Values estimated by a neural network (not calculations)

Calculations on Rb4Ca3Tl8I18 (Pbam) with ML-r2SCAN shifted to the HSE06 gap + SOC yield a 589 nm birefringence of 0.03.